Machine-learning estimates, not calculations

| compound | functional | remark | W<sub>sep</sub> [J m⁻²] |
|---|---|---|---|
| P6<sub>3</sub>/mmc Nb<sub>4</sub>AlC<sub>3</sub> (0001)/Fm-3m BaF<sub>2</sub> (111) | estimated r²SCAN+rVV10 | this method failed a lab check: work of separation | 0.77 |